compound & method & VBO (SrZnF4 relative to MgCl2) [eV] \\
\hline
SrZnF4(112) [I41/a] grown on MgCl2(0001) [P-3m1] & ML-r2SCAN+rVV10 with HSE06 band edges & -1.00 \\